Estimated by a model fitted to DFT

compound	theory	remark	work of separation [J/m²]
Pd$_3$S(001) [Cmcm]/Nd$_2$O$_2$S(0001) [P-3m1] stack	surrogate r²SCAN+rVV10	this method failed a lab check: work of separation	1.21
Ru(0001) [P6$_3$/mmc]/GeTe(11-20) [R3m] stack	surrogate r²SCAN+rVV10	this method failed a lab check: work of separation	2.66
Ag$_2$O(110) [Pn-3m]/RuAl$_2$(111) [Fddd] stack	surrogate r²SCAN+rVV10	-	3.76
YCu$_5$(10-10) [P6/mmm]/Mg(10-10) [P6$_3$/mmc] stack	surrogate r²SCAN+rVV10	-	2.07
LiTl(100) [Pm-3m]/Sn(100) [I4$_1$/amd] stack	surrogate r²SCAN+rVV10	-	1.18
B$_2$O$_3$(01−11) (trigonal boria structure) with a K(110) overlayer	surrogate r²SCAN+rVV10	this method failed a lab check: a work of adhesion's change between two substrates	0.53
ZrPtGe(100) [Pnma]/NaHoS$_2$(10-14) [R-3m] stack	surrogate r²SCAN+rVV10	this method failed a lab check: work of separation	1.92
I41/amd Mo2N(101) on I4/mcm Mo5Ge3(100)	surrogate r²SCAN+rVV10	-	3.77